trigonal LaGaTeO<sub>6</sub> (P312, no. 149) by ML-r²SCAN -> electronic dielectric constant 3.66
triclinic Ca<sub>7</sub>Cr<sub>4</sub>O<sub>16</sub>(PO<sub>4</sub>)<sub>2</sub> (P1, no. 1) by ML-r2SCAN+U -> electronic dielectric constant 3.19